Surrogate-model predictions for known or invented materials.

Within ML-r2SCAN with HSE06 band edges, Ni on Zn's site in Dy2ZnS4 (Pnma) (remark: further charges may be stable; 4f levels left out) is found to have a transition level below conduction band (0/-1) of 1.2 eV.
orthorhombic GaZn2ZrHf (Amm2, No. 38) was studied in ML-DFT-r2SCAN, where its reflectance (633 nm) equals 52 %.
monoclinic FeMn3B16 (P2/m, No. 10) was studied in ML-DFT-r2SCAN, where its volume equals 7.6 Å³/atom.
Within ML-DFT-r2SCAN, tetragonal Ag3Sm4O4S4 (I-42m, No. 121) is found to have a lowest plasma frequency of 0.7 eV.
orthorhombic HgBaF5 (P212121, No. 19) was studied in ML-r2SCAN+U and HSE06, where its largest longitudinal e equals 0.0 C/m².
Within ML-r2SCAN+U, Be2FeTa2O8 (R3m) is found to have a density of 7.1 g/cm³.
The (101) surface of EuSn (P4/mmm) was studied in ML-DFT-r2SCAN, where its tensile surface stress averaged over directions equals 0.6 N/m.
Within ML-DFT-r2SCAN, monoclinic C10H17NO3 (P21, No. 4) is found to have a distance to the next conduction band of 0.0 eV.
Within ML-r2SCAN+rVV10, triclinic TlHfNaICl8 (P-1, No. 2) is found to have an estimated gap slope with log volume of 0.7 eV.
monoclinic Sc6Ge2SbFe3 (C2/m, No. 12) was studied in ML-DFT-r2SCAN, where its interband ε2 (1.5 eV) equals 22.
tetragonal TlK2SiF6 (I4/mmm, No. 139) was studied in ML-r2SCAN+U, where its universal anisotropy index equals 3.
Within ML-r2SCAN+U, monoclinic CaNiSe2O6 (C2/c, No. 15) (at T = 300 K) is found to have a tunnelling percent of conductivity of 12.